Estimates from a network trained on simulations for known or invented materials (not first-principles results).

* monoclinic O4TaTl in C2/m: ML-r2SCAN clamped-ion permittivity ε∞ computed with the r2SCAN functional 4.80
* orthorhombic O4Sr2Zr in Pbam: ML-HSE06 electronic part of the relative permittivity (εel) 3.60